LiPdGe [P6$_{3}$/mmc] / ML-r2SCAN meta-GGA / E$_{f}$: -0.52 eV per atom
Au(100) on InP(100) / ML-r²SCAN+rVV10 (remark: this method failed a lab check) / work of interfacial separation: 2.05 J/m^2
Tm$_{2}$SbTe [P$\bar{6}$m2] / ML-r²SCAN, from the Fermi surface / ⟨ω$_{p}$⟩: 3.82 eV
RbAu2PO4 [I-42d] / ML-r²SCAN+D4 / E$_{f}$: -1.45 eV per atom
Ti3GeC2 [P63/mmc], neutral Ge vacancy, Ge-rich / ML-r2SCAN meta-GGA / formation enthalpy: 1.90 eV
a-Sb$_{4}$Se$_{90}$S$_{6}$ / ML-r²SCAN+rVV10 (remark: a learned potential made the glass) / density ρ: 4.17 g/cm3
Co$_{2}$TeBr$_{2}$ [I$\bar{4}$m2] / ML-r²SCAN+rVV10 / effective mass of electrons: 3.6 m₀
YAl$_{11}$N$_{12}$ [Pmc2$_{1}$] / ML-r²SCAN+rVV10 / estimated energy band gap: 4.07 eV